ML-DFT (r2SCAN) predicts that SrLu2O4 (strontium lutetium oxide) (Pnnm) has a clamped-ion permittivity ε_∞ computed with the r2SCAN functional of 3.88.

ML-DFT (r2SCAN) predicts that La3CuSnS7 (P63) has an optical permittivity ε_opt of 6.81.

ML-r2SCANh gives Sr3Y4Sc2O12 (P63) an optical permittivity ε_opt of 3.62.

ML-DFT (r2SCAN) gives Sr2Sn3O8 (C2/m) an optical permittivity ε_opt of 3.41.

ML-DFT (r2SCAN) gives Cs4H2ClF (Imma) an optical permittivity ε_opt of 2.55.

ML-hybrid DFT (HSE06) gives Sr4FeSbO8 (Cmmm) an optical permittivity ε_opt of 3.77.

ML-hybrid DFT (HSE06) predicts that PuO2(SeO3) (P21/m) has an optical permittivity ε_opt of 3.59.

ML-DFT (r2SCAN) gives Sr2YSbO6 (Fm-3m) a clamped-ion permittivity ε_∞ computed with the r2SCAN functional of 3.68.

ML-DFT (r2SCAN) predicts that Na15Nb2In3O17 (P21) has a clamped-ion permittivity ε_∞ computed with the r2SCAN functional of 3.20.

ML-hybrid DFT (HSE06) predicts that BaMg3(CO3)4 (R32) has an optical permittivity ε_opt of 2.61.

ML-DFT (r2SCAN) gives CsNp2ZnH9 (I-4) an optical permittivity ε_opt of 5.92.

ML-r2SCAN and HSE06 gives Ba2Cu2USe5 (C2/m) an optical permittivity ε_opt of 6.75.

ML-hybrid DFT (HSE06) gives Al2Cu2AsP3S12 (R-3m) an optical permittivity ε_opt of 5.74.

ML-hybrid DFT (HSE06) gives BaSe3O9 (P21) an optical permittivity ε_opt of 2.88.

ML-DFT (r2SCAN) gives CsBiSiO4 (P21/m) an optical permittivity ε_opt of 3.16.

ML-hybrid DFT (HSE06) gives MgPdF4 (I4/mcm) an optical permittivity ε_opt of 2.58.

ML-hybrid DFT (HSE06) gives SrLaAsTe (R3m) an optical permittivity ε_opt of 7.95.

ML-hybrid DFT (HSE06) predicts that Rb12Na3LiMn8O32 (R3) has an optical permittivity ε_opt of 2.79.

ML-DFT (r2SCAN) predicts that Tl2CdSnTe4 (I-42m) has a clamped-ion permittivity ε_∞ computed with the r2SCAN functional of 11.5.

ML-hybrid DFT (HSE06) gives Fr2UO2S2 (C2/m) an optical permittivity ε_opt of 3.95.

ML-DFT (r2SCAN) predicts that ZnAlCrS4 (Imma) has a clamped-ion permittivity ε_∞ computed with the r2SCAN functional of 6.95.

ML-HSE06, on the structure from r2SCAN gives Mg3MoO6 (R3) an optical permittivity ε_opt of 4.02.

ML-hybrid DFT (HSE06) gives Sc2S2Se (Imm2) an optical permittivity ε_opt of 6.93.

ML-DFT (r2SCAN) gives Mg2AlTaN4 (Pmn21) an optical permittivity ε_opt of 4.77.

ML-r2SCAN+rVV10 and PBEsol+U predicts that BiMnSe2Cl (Pnma) has an optical permittivity ε_opt of 9.9.

ML-DFT (r2SCAN) gives SrP2O6 (strontium metaphosphate) (C222) an optical permittivity ε_opt of 2.50.

ML-DFT (r2SCAN) gives SrCa7Ce8Re8H48 (F-43m) a clamped-ion permittivity ε_∞ computed with the r2SCAN functional of 6.67.

ML-DFT (r2SCAN) predicts that Na2Ge2O5 (sodium digermanate) (P21/c) has an optical permittivity ε_opt of 2.69.

ML-DFT (r2SCAN) predicts that In2Se5 (Pmn21) has a clamped-ion permittivity ε_∞ computed with the r2SCAN functional of 7.75.

ML-r2SCANh predicts that Cs3Ca2PaS6 (C2/m) has an optical permittivity ε_opt of 4.18.

ML-hybrid DFT (HSE06) gives Y7IrV8O32 (I-4) an optical permittivity ε_opt of 4.52.

ML-PBE0 gives Sr2YVO6 (C2/m) an optical permittivity ε_opt of 4.59.